{"formula": "LaZnCd", "sg": "P-3m1", "xc": "ML-r2SCAN", "maximum Drude plasma frequency [eV]": 4.05}
{"formula": "BiSn2Pr", "sg": "I4/mmm", "xc": "ML-r2SCAN+rVV10", "maximum Drude plasma frequency [eV]": 6.10}
{"formula": "Ga5PtY6", "sg": "Cmmm", "xc": "ML-r2SCAN", "maximum Drude plasma frequency [eV]": 3.09}
{"formula": "CaSi2SbPd5Pt11", "sg": "Pnma", "xc": "ML-r2SCAN", "maximum Drude plasma frequency [eV]": 3.29}
{"formula": "Cu3AsSb3", "sg": "P-62m", "xc": "ML-r2SCAN+rVV10", "maximum Drude plasma frequency [eV]": 6.69}
{"formula": "Rh4YLa2Ge3", "sg": "P-4m2", "xc": "ML-r2SCAN", "maximum Drude plasma frequency [eV]": 3.41}
{"formula": "Al16Rh3Sc4", "sg": "P4/mmm", "xc": "ML-r2SCAN", "maximum Drude plasma frequency [eV]": 3.17}
{"formula": "AlZn2Au6", "sg": "C2/m", "xc": "ML-r2SCAN", "maximum Drude plasma frequency [eV]": 7.63}
{"formula": "Hg3Sc2Ge2", "sg": "C2/m", "xc": "ML-r2SCAN", "maximum Drude plasma frequency [eV]": 4.17}
{"formula": "Bi2RuLa6", "sg": "P-62m", "xc": "ML-r2SCAN+rVV10", "maximum Drude plasma frequency [eV]": 1.87}
{"formula": "GaIrRhCa2", "sg": "Imm2", "xc": "ML-r2SCAN", "maximum Drude plasma frequency [eV]": 5.12}
{"formula": "Ga3In2Mg5Hf4", "sg": "R32", "xc": "ML-r2SCAN", "maximum Drude plasma frequency [eV]": 3.48}
{"formula": "Mg4Ga3Ge", "sg": "P4/mmm", "xc": "ML-r2SCAN", "maximum Drude plasma frequency [eV]": 9.29}
{"formula": "Fe2ThSi2", "sg": "I4/mmm", "xc": "ML-r2SCAN", "maximum Drude plasma frequency [eV]": 2.67}
{"formula": "Pd2CuS4", "sg": "Cmmm", "xc": "ML-r2SCAN", "maximum Drude plasma frequency [eV]": 2.43}
{"formula": "Mg2Sc4Ti4BeFe3", "sg": "P3m1", "xc": "ML-r2SCAN", "maximum Drude plasma frequency [eV]": 2.24}
{"formula": "Ru2N", "sg": "Cmcm", "xc": "ML-r2SCAN", "maximum Drude plasma frequency [eV]": 5.90}
{"formula": "Re6Si2OsRu6", "sg": "P4/mmm", "xc": "ML-r2SCAN", "maximum Drude plasma frequency [eV]": 6.18}
{"formula": "CaHf4O8", "sg": "R-3m", "xc": "ML-r2SCAN", "maximum Drude plasma frequency [eV]": 3.30}
{"formula": "In2BiGe4", "sg": "Imma", "xc": "ML-r2SCAN+rVV10", "maximum Drude plasma frequency [eV]": 4.66}
{"formula": "Ca8ZrIn2Cu5Si4Au2", "sg": "Amm2", "xc": "ML-r2SCAN", "maximum Drude plasma frequency [eV]": 3.73}
{"formula": "SnCu6Mg", "sg": "P4/mmm", "xc": "ML-r2SCAN", "maximum Drude plasma frequency [eV]": 7.62}
{"formula": "CoFeSb4", "sg": "P2/m", "xc": "ML-r2SCAN", "maximum Drude plasma frequency [eV]": 3.44}
{"formula": "InMg7", "sg": "P-6m2", "xc": "ML-r2SCAN", "maximum Drude plasma frequency [eV]": 6.63}
{"formula": "Ga8CuPd4", "sg": "Pmm2", "xc": "ML-r2SCAN", "maximum Drude plasma frequency [eV]": 5.90}
{"formula": "Sc2V3P4", "sg": "Cmce", "xc": "ML-r2SCAN", "maximum Drude plasma frequency [eV]": 2.13}
{"formula": "Au7Pt2PdAg2", "sg": "P-1", "xc": "ML-r2SCAN", "maximum Drude plasma frequency [eV]": 6.33}
{"formula": "AuCoY4", "sg": "P-1", "xc": "ML-r2SCAN", "maximum Drude plasma frequency [eV]": 1.94}
{"formula": "FeTaB3", "sg": "Cmcm", "xc": "ML-r2SCAN", "maximum Drude plasma frequency [eV]": 3.62}
{"formula": "YHf4BPt2Rh5", "sg": "P2_1/c", "xc": "ML-r2SCAN", "maximum Drude plasma frequency [eV]": 3.15}
{"formula": "Ga3Ir4MnLa2", "sg": "P-4m2", "xc": "ML-r2SCAN", "maximum Drude plasma frequency [eV]": 2.65}
{"formula": "Pt2Ni4Nb3Ti3Zr4", "sg": "I-4", "xc": "ML-r2SCAN", "maximum Drude plasma frequency [eV]": 2.76}